Rough figures, taken from calculations and perturbed at random

crystal	space group	case	method	result
silicon	-	Pt on Si's site next to S on Si's site	approximate HSE06	+1/0 thermodynamic level (from VBM) 0.38 eV
4H-SiC	P63mc	P on Si's site next to vanadium (V, which isn't a vacancy) on Si's site	approximate HSE06	binding energy (positive if they attract) (P_Si(+1) + vanadium_Si(0) → P_Si–vanadium_Si(+1)) -0.04 eV